1. a-SiO₂/a-HfO₂ (oxide layer: 75% Ce + 25% Li): ML-r²SCAN (remark: a learned potential made the glass; this method failed a lab check; the HfO2 is largely crystalline) change in threshold voltage -0.605 V
2. a-SiO₂/a-HfO₂ (oxide layer: 75% Pb + 25% Ta): ML-r²SCAN (remark: a learned potential made the glass; this method failed a lab check; the HfO2 is largely crystalline) change in threshold voltage -0.729 V
3. a-SiO₂/a-HfO₂ (oxide layer: 75% W + 25% Yb): ML-r²SCAN (remark: a learned potential made the glass; this method failed a lab check; the HfO2 is largely crystalline) change in threshold voltage -0.144 V
4. a-SiO₂/a-HfO₂ interface with TeO_x interlayer: ML-r²SCAN (remark: a learned potential made the glass; this method failed a lab check; the HfO2 is largely crystalline) change in threshold voltage -0.913 V
5. (Dy,Ta)O_x-inserted amorphous SiO₂/HfO₂ at a cation dose of 10.9×10¹⁴ cm⁻² (50% Dy, 50% Ta): ML-r²SCAN (remark: a learned potential made the glass; this method failed a lab check; the HfO2 is largely crystalline) change in threshold voltage -0.175 V
6. (B,Sc)O_x-inserted amorphous SiO₂/HfO₂ at a cation dose of 10.9×10¹⁴ cm⁻² (50% B, 50% Sc): ML-r²SCAN (remark: a learned potential made the glass; this method failed a lab check; the HfO2 is largely crystalline) change in threshold voltage -0.173 V
7. a-SiO₂/a-HfO₂ (oxide layer: 75% Te + 25% Sr): ML-r²SCAN (remark: a learned potential made the glass; this method failed a lab check; the HfO2 is largely crystalline) change in threshold voltage -0.893 V
8. a-SiO₂/a-HfO₂ (oxide layer: 50% Ca + 50% Pb): ML-r²SCAN (remark: a learned potential made the glass; this method failed a lab check; the HfO2 is largely crystalline) change in threshold voltage -0.888 V
9. amorphous SiO2/HfO2 with an oxide layer of 50% Sc and 50% Li: ML-r²SCAN (remark: a learned potential made the glass; this method failed a lab check; the HfO2 is largely crystalline) change in threshold voltage -0.585 V
10. a-SiO₂/a-HfO₂ (oxide layer: 50% Ba + 50% Ra): ML-r²SCAN (remark: a learned potential made the glass; this method failed a lab check; the HfO2 is largely crystalline) change in threshold voltage -1.271 V
11. a-SiO₂/a-HfO₂ (oxide layer: 75% Ba + 25% La): ML-r²SCAN (remark: a learned potential made the glass; this method failed a lab check; the HfO2 is largely crystalline) change in threshold voltage -1.213 V
12. a-SiO₂/a-HfO₂ (oxide layer: 75% Sr + 25% Eu): ML-r²SCAN (remark: a learned potential made the glass; this method failed a lab check; the HfO2 is largely crystalline) change in threshold voltage -1.008 V
13. amorphous SiO2/HfO2 with an oxide layer of 75% La and 25% Al: ML-r²SCAN (remark: a learned potential made the glass; this method failed a lab check; the HfO2 is largely crystalline) change in threshold voltage -0.507 V
14. a-SiO₂/a-HfO₂ (oxide layer: 50% Lu + 50% Tc): ML-r²SCAN (remark: a learned potential made the glass; this method failed a lab check; the HfO2 is largely crystalline) change in threshold voltage -0.193 V
15. amorphous SiO2/HfO2 with an oxide layer of Ag, at 10.9×10¹⁴ cations/cm²: ML-r²SCAN (remark: a learned potential made the glass; this method failed a lab check; the HfO2 is largely crystalline) change in threshold voltage -0.945 V
16. amorphous SiO2/HfO2 with an oxide layer of 50% Be and 50% Ce: ML-r²SCAN (remark: a learned potential made the glass; this method failed a lab check; the HfO2 is largely crystalline) change in threshold voltage -0.318 V
17. a-SiO₂/a-HfO₂ (oxide layer: 75% Al + 25% Ge): ML-r²SCAN (remark: a learned potential made the glass; this method failed a lab check; the HfO2 is largely crystalline) change in threshold voltage 0.176 V
18. amorphous SiO2/HfO2 with an oxide layer of 75% La and 25% Hg: ML-r²SCAN (remark: a learned potential made the glass; this method failed a lab check; the HfO2 is largely crystalline) change in threshold voltage -0.783 V
19. a-SiO₂/a-HfO₂ (oxide layer: 75% Y + 25% Lu): ML-r²SCAN (remark: a learned potential made the glass; this method failed a lab check; the HfO2 is largely crystalline) change in threshold voltage -0.348 V
20. amorphous SiO2/HfO2 with an oxide layer of 75% Na and 25% In: ML-r²SCAN (remark: a learned potential made the glass; this method failed a lab check; the HfO2 is largely crystalline) change in threshold voltage -1.331 V
21. a-SiO₂/a-HfO₂ (oxide layer: 75% Ga + 25% Po): ML-r²SCAN (remark: a learned potential made the glass; this method failed a lab check; the HfO2 is largely crystalline) change in threshold voltage -0.291 V
22. a-SiO₂/a-HfO₂ (oxide layer: 75% Ra + 25% Ti): ML-r²SCAN (remark: a learned potential made the glass; this method failed a lab check; the HfO2 is largely crystalline) change in threshold voltage -0.930 V
23. a-SiO₂/a-HfO₂ (oxide layer: 50% Sc + 50% Ti): ML-r²SCAN (remark: a learned potential made the glass; this method failed a lab check; the HfO2 is largely crystalline) change in threshold voltage -0.070 V
24. amorphous SiO2/HfO2 with an oxide layer of 50% Sr and 50% Zr: ML-r²SCAN (remark: a learned potential made the glass; this method failed a lab check; the HfO2 is largely crystalline) change in threshold voltage -0.695 V
25. a-SiO₂/a-HfO₂ (oxide layer: 75% Sc + 25% Eu): ML-r²SCAN (remark: a learned potential made the glass; this method failed a lab check; the HfO2 is largely crystalline) change in threshold voltage -0.186 V
26. amorphous SiO2/HfO2 with an oxide layer of Hf: ML-r²SCAN (remark: a learned potential made the glass; this method failed a lab check; the HfO2 is largely crystalline) change in threshold voltage -0.171 V
27. a-SiO₂/a-HfO₂ (oxide layer: 75% Yb + 25% Y): ML-r²SCAN (remark: a learned potential made the glass; this method failed a lab check; the HfO2 is largely crystalline) change in threshold voltage -0.297 V
28. amorphous SiO2/HfO2 with an oxide layer of 75% Dy and 25% Sm: ML-r²SCAN (remark: a learned potential made the glass; this method failed a lab check; the HfO2 is largely crystalline) change in threshold voltage -0.415 V
29. a-SiO₂/a-HfO₂ (oxide layer: 75% Nd + 25% Pr): ML-r²SCAN (remark: a learned potential made the glass; this method failed a lab check; the HfO2 is largely crystalline) change in threshold voltage -0.590 V
30. a-SiO₂/a-HfO₂ (oxide layer: 75% Ce + 25% Ti): ML-r²SCAN (remark: a learned potential made the glass; this method failed a lab check; the HfO2 is largely crystalline) change in threshold voltage -0.449 V
31. amorphous SiO2/HfO2 with an oxide layer of Gd, at 3.6×10¹⁴ cations/cm²: ML-r²SCAN (remark: a learned potential made the glass; this method failed a lab check; the HfO2 is largely crystalline) change in threshold voltage -0.446 V
32. a-SiO₂/a-HfO₂ (Nd oxide layer, 3.6×10¹⁴ cations cm⁻²): ML-r²SCAN (remark: a learned potential made the glass; this method failed a lab check; the HfO2 is largely crystalline) change in threshold voltage -0.574 V